Q: What does ML-r2SCANh give for orthorhombic AlHg₂AgSe₄ (Pmn2₁)?
A: The enthalpy of formation is -0.53 eV atom⁻¹.